Machine-learning estimates for known or invented materials:

| formula | symmetry | case | theory | remark | result |
|---|---|---|---|---|---|
| Cs4CaBr6 | P3212 | temperature: 300 K | ML-r2SCAN+rVV10 | - | isochoric heat capacity Cv 0.98 MJ/(m³ K) |
| LuNbO4 | C2/c | Lu_i center | ML-r2SCAN with HSE06 band edges | further charges may be stable | trap depth Ec − Et (0/1+) 1.01 eV |